ML-HSE06 with spin-orbit coupling predicts that SnGeN2 (P63mc) has a predicted E_gap of 1.1 eV. ML-HSE06 gives Sr2MgF2O2 (I4/mmm, #139) a predicted E_gap of 5.2 eV. ML-GW (G0W0@r2SCAN) predicts that Hg6Te5S (Cm, #8) has a predicted E_gap of 0.2 eV. ML-HSE06 predicts that Ra6In3Ga2Si2Sn3Te23 (R3, #146) has a predicted E_gap of 1.0 eV. ML-HSE06 gives Ni3CrO4(SeO4)2 (P-1) a predicted E_gap of 3.6 eV. ML-HSE06 predicts that MgZrN2 (R-3m, #166) has a predicted E_gap of 2.1 eV. ML-HSE06 gives Sc3Zn3N5 (P63/mmc) a predicted E_gap of 1.7 eV. ML-HSE06 gives LiW3Sn2(PO4)6 (P1, #1) a predicted E_gap of 1.2 eV. ML-HSE06 predicts that Ba2PuTiO6 (Fm-3m, #225) has a predicted E_gap of 2.9 eV. ML-HSE06 predicts that Tl2TeO2F4 (P-4, #81) has a predicted E_gap of 4.6 eV. ML-HSE06 predicts that Mg2V2Fe3Ge2O11 (R-3m) has a predicted E_gap of 1.9 eV. ML-HSE06 predicts that Rb2Hg2BeSiSb4 (Pmn2_1, #31) has a predicted E_gap of 0.4 eV. ML-HSE06 gives Cr4FeNiF15 (Immm, #71) a predicted E_gap of 2.6 eV. ML-GW (G0W0@r2SCAN) gives Sb2O5 (F-43m, #216) a predicted E_gap of 3.0 eV. ML-HSE06 gives Sr2Li4Ca3Ag6Te10 (Amm2) a predicted E_gap of 1.7 eV. ML-HSE06 predicts that K15LaSi6O21 (P1, #1) has a predicted E_gap of 5.0 eV. ML-HSE06 gives CsBe2(BO3)F2 (R32, #155) a predicted E_gap of 8.0 eV. ML-HSE06 gives Na4SrGe2S6 (C2, #5) a predicted E_gap of 3.5 eV. ML-HSE06 gives BaBi3Te3IF4 (P-1) a predicted E_gap of 1.3 eV. ML-HSE06 predicts that Cs2HgSnS4 (P2_1/c, #14) has a predicted E_gap of 3.0 eV. ML-HSE06 gives TcAs2 (Pca2_1, #29) a predicted E_gap of 0.7 eV. ML-GW (G0W0@r2SCAN) predicts that Ac2FeAlO6 (Fm-3m) has a predicted E_gap of 3.4 eV. ML-HSE06 gives AcCdAsSe (I-4m2, #119) a predicted E_gap of 0.8 eV. ML-HSE06 predicts that Ba12Ce3TiRu3O23 (R3, #146) has a predicted E_gap of 1.9 eV. ML-DD-r2SCANH with spin-orbit coupling gives Ba12Zr9Mo2O36 (R-3m, #166) a predicted E_gap of 4.3 eV. ML-HSE06 gives Cs3Ag4Cl9 (R-3m, #166) a predicted E_gap of 0.0 eV. ML-G0W0 with spin-orbit coupling gives Na2Li2Lu4SiTe10 (P-1, #2) a predicted E_gap of 1.7 eV. ML-HSE06 gives TaRe2C (I4/mmm, #139) a predicted E_gap of 0.0 eV. ML-HSE06 predicts that Sr(NH2)2 (P2_1/c, #14) has a predicted E_gap of 3.9 eV. ML-HSE06 gives ZnH2C4O4 (C2/c) a predicted E_gap of 5.0 eV. ML-DD-r2SCANH with spin-orbit coupling gives CsScHf3Zr8N16 (R3m, #160) a predicted E_gap of 2.7 eV. an ML model of an optimally tuned hybrid with spin-orbit coupling predicts that Ba7Cu28SnSe22 (P3m1, #156) has a predicted E_gap of 1.2 eV.